Throughout this document, values are a machine-learned model's estimates of what the named functional would produce, not calculations or measurements. Some random noise has been added.

For substitutional Ge at the interface of HfGe on Si(111) (remark: an idealized interface), the ML-predicted r2SCAN segregation energy per dopant atom is 0.32 eV.
The table lists the ML-predicted r2SCAN solute segregation energy (energy with the dopant at its preferred interface site less that with it in the semiconductor) for one Pd atom in an interstitial position at the interface of Si(110) with an overlayer of Er (hcp) (remark: an idealized interface) as -2.2 eV.
The segregation energy that ML-predicted r2SCAN assigns to the CoSi/Si(111) interface with an interstitial Au atom (remark: an idealized interface) is -2.48 eV.
The table lists the ML-predicted r2SCAN segregation energy per dopant atom for an extra Pt atom between lattice sites located at the Si(110)/Rh2Sb boundary (remark: an idealized interface) as -1.75 eV.
